Calculated results with some random noise added

* monoclinic HfO2, C occupying one O site next to the O monovacancy: approximate HSE06 complex binding energy, C_O(+2) + v_O(+2) → C_O–v_O(+4) 0.18 eV